Calculated results with some random noise added

Q: What does approximate HSE06 hybrid DFT give for Sr replacing Hf next to the F interstitial in baddeleyite-type hafnium dioxide (remark: Sr_Hf–F_i(0) can rearrange into a lower defect; the host may rearrange around Sr_Hf–F_i(0); Sr_Hf–F_i can rearrange into a lower defect; the host may rearrange around Sr_Hf(0); the host may rearrange around F_i(0); F_i can rearrange into a lower defect)?
A: The E_bind (> 0 is attractive) for (Sr_{Hf}-F_{i}) (q = 0) formed from Sr_{Hf} (q = 0) + F_{i} (q = 0) is 1.72 eV.